Q: What does ML-r2SCAN meta-GGA give for TiVRh [C2/m, no. 12]?
A: The product of electrical resistivity ρ and carrier mean free path λ is 14 ×10⁻¹⁶ Ω m².

Task: estimate the ML-r2SCAN meta-GGA result for GdLi [Cmcm].
Answer: absolute DOS spin polarization at EF 0 %

Task: estimate the ML-r2SCAN+rVV10 with HSE06 band edges result for a tetragonal AlInAs2 (100) [zincblende (110)]/trirutile MgSb2O6 (100) heterostructure.
Answer: conduction band offset of AlInAs2 with respect to MgSb2O6 1.0 eV

Q: What does ML-r2SCAN meta-GGA give for Sr6HfSi4Sb14 [Cmc21, no. 36]?
A: The optical reflectivity R at 450 nm is 45 %.

Q: What does ML-r2SCAN+rVV10 give for SrAu2SiTe4 [I222, no. 23]?
A: The C12 is 22 GPa.

Q: What does ML-r2SCAN+rVV10 give for a film of Nb (110) on Ta-terminated TaN (0001) (ε-TaN type) (remark: this method failed a lab check)?
A: The adhesion energy Wad (capped at twice the metal's surface energy) is 5 J/m².

Q: What does ML-r2SCAN+rVV10 give for RbAgHgCl4 [P21/m, no. 11]?
A: The vibrational free energy at 200 K is -22 meV/atom.

Q: What does ML-r2SCAN+rVV10 and r2SCAN give for AgIn4CrSe8 [P-42m]?
A: The maximum longitudinal piezoelectric voltage coefficient is 44 mV m/N.